Machine-learning estimates, not calculations

{"formula": "monoclinic zirconium(IV) oxide", "case": "Ge_Zr–Si_Zr", "xc": "ML-estimated HSE06 hybrid DFT", "binding energy (positive if they attract) (Ge_Zr(-2) + Si_Zr(0) → Ge_Zr–Si_Zr(-2)) [eV]": 0.57}
{"formula": "monoclinic gallium sesquioxide", "case": "Na_Ga–Y_Ga", "xc": "ML-HSE06 hybrid DFT", "binding energy (positive if they attract) (Na_Ga(+1) + Y_Ga(0) → Na_Ga–Y_Ga(+1)) [eV]": 0.26}
{"formula": "β-trisilicon tetranitride", "case": "Ga_N–Hf_Si", "xc": "estimated HSE06 hybrid DFT", "binding energy (positive if they attract) (Ga_N(-1) + Hf_Si(-1) → Ga_N–Hf_Si(-2)) [eV]": 0.85}
{"formula": "monoclinic HfO2", "sg": "P21/c", "case": "As on O's site next to F on O's site", "xc": "estimated HSE06 hybrid DFT", "binding energy (positive if they attract) (As_O(-1) + F_O(-1) → As_O–F_O(-2)) [eV]": 0.83}
{"formula": "3C-carborundum", "case": "Na_i–Ni_i", "xc": "ML-HSE06 hybrid DFT", "binding energy (positive if they attract) (Fermi level at mid-gap) [eV]": 0.24}
{"formula": "hafnon (hafnium(IV) silicate)", "case": "B_Si–C_i", "xc": "ML-HSE06 hybrid DFT", "binding energy (positive if they attract) (B_Si(-1) + C_i(+1) → B_Si–C_i(0)) [eV]": 1.97}
{"formula": "rhombohedral perovskite lanthanum aluminium oxide", "case": "B_La–Ca_Al", "xc": "ML-predicted HSE06 hybrid DFT", "binding energy (positive if they attract) (B_La(-2) + Ca_Al(-1) → B_La–Ca_Al(-3)) [eV]": 0.4}
{"formula": "wurtzite GaN", "sg": "P63mc", "case": "Ca on Ga's site next to Ge on Ga's site", "xc": "surrogate HSE06 hybrid DFT", "binding energy (positive if they attract) (Ca_Ga(0) + Ge_Ga(+1) → Ca_Ga–Ge_Ga(+1)) [eV]": 0.25}
{"formula": "cadmium(II) telluride", "case": "Ga_Te–La_Cd", "xc": "ML-HSE06 hybrid DFT", "binding energy (positive if they attract) (between neutral defects) [eV]": 1.65}
{"formula": "HfZrO4", "sg": "Pc", "case": "Mg on Zr's site next to a vacancy of Zr, an ordered alloy", "xc": "ML-HSE06 hybrid DFT", "binding energy (positive if they attract) (Fermi level at the host's own trapped hole's level) [eV]": 1.15}
{"formula": "α-quartz SiO2", "sg": "P3221", "case": "Se on O's site next to Sn on Si's site", "xc": "surrogate HSE06 hybrid DFT", "binding energy (positive if they attract) (Fermi level at mid-gap) [eV]": 0.57}
{"formula": "magnesium monoxide", "case": "Al_Mg–Na_i", "xc": "ML-estimated HSE06 hybrid DFT", "binding energy (positive if they attract) (Al_Mg(+1) + Na_i(+1) + 2 e⁻ → Al_Mg–Na_i(0)) [eV]": 0.06}
{"formula": "argutite (germanium(IV) oxide)", "case": "Sn_Ge–Li_i", "xc": "ML-estimated HSE06 hybrid DFT", "binding energy (positive if they attract) (Fermi level at the valence band's top) [eV]": 0.03}
{"formula": "elemental silicon", "case": "Cl_i–Na_i", "xc": "surrogate HSE06 hybrid DFT", "binding energy (positive if they attract) (Cl_i(0) + Na_i(+1) → Cl_i–Na_i(+1)) [eV]": 0.31}
{"formula": "zinc monoxide", "case": "Cl_O–Ni_i", "xc": "ML-predicted HSE06 hybrid DFT", "binding energy (positive if they attract) (Cl_O(+1) + Ni_i(+1) → Cl_O–Ni_i(+2)) [eV]": -0.59}
{"formula": "cubic diindium trioxide", "case": "Be_In–O_i", "xc": "ML-HSE06 hybrid DFT", "binding energy (positive if they attract) (between neutral defects) [eV]": 1.43}
{"formula": "hexagonal La2O3", "sg": "P-3m1", "case": "B on La's site next to interstitial F", "xc": "estimated HSE06 hybrid DFT", "binding energy (positive if they attract) (Fermi level at mid-gap) [eV]": 0.54}
{"formula": "2H-MoS2", "sg": "P63/mmc", "case": "C on S's site next to Li on Mo's site", "xc": "estimated HSE06 hybrid DFT", "binding energy (positive if they attract) (between neutral defects) [eV]": 1.79}
{"formula": "gallium monoarsenide", "case": "Se_As–C_i", "xc": "ML-estimated HSE06 hybrid DFT", "binding energy (positive if they attract) (Se_As(+1) + C_i(-1) → Se_As–C_i(0)) [eV]": 0.66}
{"formula": "indium monophosphide", "case": "C_P–I_P", "xc": "ML-estimated HSE06 hybrid DFT", "binding energy (positive if they attract) (between neutral defects) [eV]": 1.72}
{"formula": "indium gallium zinc oxide", "sg": "P2/m, No. 10", "case": "Nb_Ga–Si_In, an ordered alloy", "xc": "estimated HSE06 hybrid DFT", "binding energy (positive if they attract) (Nb_Ga(+2) + Si_In(+1) → Nb_Ga–Si_In(+3)) [eV]": -0.28}
{"formula": "aluminium nitride", "case": "Li_Al–Sn_Al", "xc": "ML-estimated HSE06 hybrid DFT", "binding energy (positive if they attract) (Li_Al(-1) + Sn_Al(+1) → Li_Al–Sn_Al(0)) [eV]": 0.74}
{"formula": "α-aluminum(III) oxide", "sg": "R-3c, No. 167", "case": "Ca_Al–Li_i", "xc": "ML-estimated HSE06 hybrid DFT", "binding energy (positive if they attract) (between neutral defects) [eV]": 7.66}
{"formula": "tungstenite (tungsten(IV) sulfide)", "sg": "P63/mmc, No. 194", "case": "Al_W–V_W", "xc": "ML-estimated HSE06 hybrid DFT", "binding energy (positive if they attract) (Al_W(-1) + v_W(0) → Al_W–v_W(-1)) [eV]": 1.03}